Estimated by a model fitted to DFT

Crystal; System; Method; Remark; Transition level above valence band (+2/+1) [eV]
monoclinic HfO2; Si_Hf-Fe_i pair; ML-estimated HSE06; shallow levels aren't counted; 2.6